Rough figures, taken from calculations and perturbed at random

{"compound": "silicon carbide", "space_group": "#186", "system": "Ag_i diffusion, 4H, singly positive", "method": "approximate r²SCAN", "(0 0 1) in-plane migration barrier [eV]": 0.6}
{"compound": "HfZrO4", "space_group": "Pc", "system": "La on Hf's site next to Y on Zr's site, an ordered alloy", "method": "approximate HSE", "binding energy (neutral defects, positive if bound) [eV]": 0.39}